Estimated by a model fitted to DFT

| Compound | Method | Remark | Work of separation [J/m²] |
|---|---|---|---|
| Td-WTe$_{2}$(001) deposited on γ′-Cu$_{3}$Al(021) | ML-predicted r2SCAN+rVV10 | - | 0.77 |
| cubic LaNi$_{2}$(100) deposited on α-Pa(110) | ML-predicted r2SCAN+rVV10 | - | 3.52 |
| C40 TaGe$_{2}$(10$\bar{1}$0) deposited on rhombohedral BaTiO$_{3}$(11$\bar{2}$0) | ML-predicted r2SCAN+rVV10 | this method failed a lab check: work of separation | 1.68 |
| hexagonal LaGa$_{2}$(0001) deposited on cubic Cs$_{2}$SnCl$_{6}$(111) | ML-predicted r2SCAN+rVV10 | this method failed a lab check: work of separation | 2.63 |
| Fm-3m Co2FeAl(100) on P6/mmm NbB2(11-20) | ML-predicted r2SCAN+rVV10 | - | 4.6 |
| hexagonal NbAu$_{2}$(11$\bar{2}$0) deposited on cubic PdCu$_{3}$(100) | ML-predicted r2SCAN+rVV10 | - | 3.8 |
| hexagonal LaZn$_{5}$(10$\bar{1}$0) deposited on tetragonal CuInS$_{2}$(101) | ML-predicted r2SCAN+rVV10 | this method failed a lab check: work of separation | 1.93 |
| tetragonal HfSiS(001) deposited on hexagonal Nb$_{3}$Te$_{4}$(10$\bar{1}$0) | ML-predicted r2SCAN+rVV10 | - | 1.07 |
| monoclinic Nb$_{6}$C$_{5}$(11$\bar{1}$) deposited on WC-type ZrTe(10$\bar{1}$1) | ML-predicted r2SCAN+rVV10 | - | 2.99 |
| cubic MgPd(100) deposited on rhombohedral RbNdO$_{2}$(10$\bar{1}$4) | ML-predicted r2SCAN+rVV10 | this method failed a lab check: work of separation | 0.95 |
| cubic LaRu$_{2}$(100) deposited on C15 ZrW$_{2}$(100) | ML-predicted r2SCAN+rVV10 | - | 5.49 |
| B2 ErMg(111) deposited on cubic TaC(100) | ML-predicted r2SCAN+rVV10 | - | 2.48 |
| hexagonal Hf$_{5}$Al$_{3}$N(0001) deposited on cubic Si(111) | ML-predicted r2SCAN+rVV10 | this method failed a lab check: work of separation | 3.69 |
| Fm-3m SnF3(110) on P4mm BaTiO3(210) | ML-predicted r2SCAN+rVV10 | - | 1.16 |
| Cmce Ga(001) on Pm-3m FeCo(110) | ML-predicted r2SCAN+rVV10 | - | 3.16 |
| Td-WTe$_{2}$(001) deposited on fcc Ni(110) | ML-predicted r2SCAN+rVV10 | - | 1.7 |
| hexagonal NbN(10$\bar{1}$2) deposited on hexagonal NbAu$_{2}$(11$\bar{2}$0) | ML-predicted r2SCAN+rVV10 | - | 3.85 |
| I4/mmm VNi3(112) on Pm-3m VTc(110) | ML-predicted r2SCAN+rVV10 | - | 5.38 |
| monoclinic TaS$_{3}$(10$\bar{2}$) deposited on cubic HfC(100) | ML-predicted r2SCAN+rVV10 | - | 0.97 |
| tetragonal Ir$_{3}$Si(001) deposited on A15 Nb$_{3}$Au(100) | ML-predicted r2SCAN+rVV10 | - | 5.64 |
| fcc Ag(100) deposited on L10 MnPt(001) | ML-predicted r2SCAN+rVV10 | - | 3.28 |
| P6/mmm HfB2(0001) on I4/mcm Pt3Ge(112) | ML-predicted r2SCAN+rVV10 | - | 5.34 |
| hexagonal YGa$_{2}$(11$\bar{2}$0) deposited on cubic BaZrO$_{3}$(100) | ML-predicted r2SCAN+rVV10 | this method failed a lab check: work of separation | 1.44 |
| cubic CaSe(100) deposited on hexagonal Sc$_{2}$O$_{2}$S(0001) | ML-predicted r2SCAN+rVV10 | - | 0.5 |
| Os(0001)/Ti-terminated Ti$_{5}$Si$_{3}$(0001) (Mn5Si3 structure) | ML-predicted r2SCAN+rVV10 | this method has passed no lab check, and failed one on pairs that react | 4.37 |
| Ni(001) on Si-ended La2SiO5(010) (X1 oxyorthosilicate structure) | ML-predicted r2SCAN+rVV10 | this method failed a lab check: a work of adhesion's change between two substrates | 1.18 |
| AlB2-type YSi$_{2}$(10$\bar{1}$0) deposited on rhombohedral Sr$_{2}$NBr(0001) | ML-predicted r2SCAN+rVV10 | this method failed a lab check: work of separation | 0.28 |
| cubic Ta$_{3}$Al$_{2}$C(100) deposited on cubic BaTe(100) | ML-predicted r2SCAN+rVV10 | this method failed a lab check: work of separation | 1.57 |
| α-Pt$_{2}$Si(100) deposited on TiSi$_{2}$(001) (Fddd) | ML-predicted r2SCAN+rVV10 | - | 3.39 |
| CoAl(110)/Sr-terminated SrHfO$_{3}$(010) (orthorhombic perovskite structure) | ML-predicted r2SCAN+rVV10 | this method failed a lab check: a work of adhesion's change between two substrates | 0.95 |
| hexagonal Nb$_{5}$N$_{6}$(10$\bar{1}$0) deposited on fcc Ag(100) | ML-predicted r2SCAN+rVV10 | - | 2.24 |
| trigonal MgBr$_{2}$(0001) deposited on rhombohedral NaYS$_{2}$(0001) | ML-predicted r2SCAN+rVV10 | - | 0.26 |